{"compound": "amorphous Se57Si43", "method": "ML-HSE06 hybrid DFT", "remark": "a learned potential made the glass", "predicted Eg excluding tail states [eV]": 2.69}
{"compound": "amorphous Al0.42Mg0.34Si0.15Ti0.09O1.45", "method": "ML-r2SCAN meta-GGA", "remark": "a learned potential made the glass", "predicted Eg (with band tails) [eV]": 3.42}
{"compound": "amorphous La0.4Al0.31Si0.29O1.645", "method": "ML-HSE06 hybrid DFT", "remark": "a learned potential made the glass", "predicted Eg (with band tails) [eV]": 5.53}
{"compound": "amorphous As17Te83", "method": "ML-HSE06 hybrid DFT", "remark": "a learned potential made the glass", "predicted Eg excluding tail states [eV]": 1.16}
{"compound": "amorphous As14Se86", "method": "ML-HSE06 hybrid DFT", "remark": "a learned potential made the glass", "predicted Eg excluding tail states [eV]": 2.17}
{"compound": "amorphous Ge37S35Si28", "method": "ML-HSE06 hybrid DFT", "remark": "a learned potential made the glass", "predicted Eg excluding tail states [eV]": 1.92}
{"compound": "amorphous Ga14S24Si6Te56", "method": "ML-r2SCAN+D3", "remark": "a learned potential made the glass", "predicted Eg excluding tail states [eV]": 1.08}
{"compound": "amorphous AlGaOxNy (Al:Ga = 59:41, O:N = 66:34)", "method": "ML-HSE06 hybrid DFT", "remark": "a learned potential made the glass", "predicted Eg (with band tails) [eV]": 3.54}
{"compound": "amorphous SiMgOxNy (Si:Mg = 90:10, O:N = 68:32)", "method": "ML-HSE06 hybrid DFT", "remark": "a learned potential made the glass", "predicted Eg (with band tails) [eV]": 4.60}
{"compound": "amorphous Ge27Sb13Te60", "method": "ML-r2SCAN+D3", "remark": "a learned potential made the glass", "predicted Eg excluding tail states [eV]": 0.93}
{"compound": "amorphous S57Sb18Si25", "method": "ML-r2SCAN+D3", "remark": "a learned potential made the glass", "predicted Eg excluding tail states [eV]": 2.17}
{"compound": "amorphous Sb13Ge7Te70Se10", "method": "ML-r2SCAN+D3", "remark": "a learned potential made the glass", "predicted Eg excluding tail states [eV]": 0.93}